Estimates, from a fitted model

Columns: ML-estimated band-gap energy [electron-volts]; ML-estimated polycrystalline shear modulus [GPa]; ML-estimated polycrystalline Young's modulus [GPa]; ML-estimated fusion temperature [kelvin]
La3YS6: 2.28, 33, 80, 1938
cubic NiZnTe2 (F-43m, No. 216): 0.46, 19, 53, 1089
Mg2Sn0.9Ge0.1Se4: 1.76, 22, 55, 1239
Mg2CdS3: 3.86, 19, 52, 1577
MgNi2S3: 0.76, 39, 100, 1343
Mg0.46Hg0.54S: 2.42, 17, 48, 1211
Ga2CoO3F2: 3.71, 66, 170, 1659
TlBi3Se3S3: 0.72, 16, 40, 895